Predictions of a model fitted to DFT for materials that may not exist (not simulated directly)

crystal & functional & remark & n-type Schottky barrier height [eV] \\
\hline
Pt (110)/1L-GeSe junction & ML-r2SCAN+rVV10 with HSE06 band edges & this method failed a lab check & 0.90 \\
Sn (101)/1L-GaSe junction & ML-r2SCAN+rVV10 with HSE06 band edges & this method failed a lab check & 0.83 \\
monolayer SnS2 on Pt(111) & ML-r2SCAN+rVV10 with HSE06 band edges & this method failed a lab check & 0.33 \\
PtTe$_{2}$/1L-PbI$_{2}$ junction & ML-r2SCAN+rVV10 with HSE06 band edges & this method failed a lab check & 0.13 \\
Ti$_{3}$C$_{2}$Cl$_{2}$/1L-SnO junction & ML-r2SCAN+rVV10 with HSE06 band edges & this method failed a lab check & 2.50 \\
monolayer MoS2 on ZrSiTe & ML-r2SCAN+rVV10 with HSE06 band edges & this method failed a lab check & 0.81 \\
Mg (0001)/1L-Bi$_{2}$Te$_{3}$ junction & ML-r2SCAN+rVV10 with HSE06 band edges & this method failed a lab check & -0.89 \\
TiN (100)/1L-GaSe junction & ML-r2SCAN+rVV10 with HSE06 band edges & this method failed a lab check & 0.26 \\
monolayer WSi2N4 on Au(111) & ML-r2SCAN+rVV10 with HSE06 band edges & this method failed a lab check & 1.56 \\
Pb (111)/1L-GaTe junction & ML-r2SCAN+rVV10 with HSE06 band edges & this method failed a lab check & 0.44 \\
TiN (100)/1L-GaTe junction & ML-r2SCAN+rVV10 with HSE06 band edges & this method failed a lab check & 0.18 \\
monolayer WSe2 on ZrN(100) & ML-r2SCAN+rVV10 with HSE06 band edges & this method failed a lab check & 0.31 \\
PtTe$_{2}$/1L-α-In$_{2}$Se$_{3}$ (tetrahedral In down) junction & ML-r2SCAN+rVV10 with HSE06 band edges & this method failed a lab check & 0.39 \\
RuAl (110)/1L-GaS junction & ML-r2SCAN+rVV10 with HSE06 band edges & this method failed a lab check & 0.89 \\
monolayer BiOCl on Ta2Se & ML-r2SCAN+rVV10 with HSE06 band edges & this method failed a lab check & -0.29 \\
Bi (0001)/1L-GeSe junction & ML-r2SCAN+rVV10 with HSE06 band edges & this method failed a lab check & 0.96 \\
NbN (100)/1L-MoSi$_{2}$N$_{4}$ junction & ML-r2SCAN+rVV10 with HSE06 band edges & this method failed a lab check & -0.15 \\
monolayer GeS on PtTe2 & ML-r2SCAN+rVV10 with HSE06 band edges & this method failed a lab check & 1.18 \\
In (101)/1L-h-BN junction & ML-r2SCAN+rVV10 with HSE06 band edges & this method failed a lab check & 2.52 \\
NiSi$_{2}$ (110)/1L-GaSe junction & ML-r2SCAN+rVV10 with HSE06 band edges & this method failed a lab check & 1.31 \\
ZrSiTe/1L-WSe$_{2}$ junction & ML-r2SCAN+rVV10 with HSE06 band edges & this method failed a lab check & 1.43 \\
monolayer arsenene on W(111) & ML-r2SCAN+rVV10 with HSE06 band edges & this method failed a lab check & 1.19 \\
Ir (111)/1L-SnSe junction & ML-r2SCAN+rVV10 with HSE06 band edges & this method failed a lab check & 0.77 \\
monolayer GaSe on 1T-TaS2 & ML-r2SCAN+rVV10 with HSE06 band edges & this method failed a lab check & 1.79 \\